These calculated values have been blurred a little, so none is exact

We ran approximate HSE06 on N substituting for O and an empty O lattice site side by side in cubic Y2O3 [Ia-3] and found that its transition level above valence band (+1/0) is 3.75 eV.